Estimates for ideal, clean interfaces

Compound & Functional & Work of separation [J/m²] \\
\hline
hexagonal NbB$_2$(10$\bar{1}$1)/α-Ti$_3$AlC$_2$(0001) & ML-estimated r²SCAN+rVV10 & 4.3 \\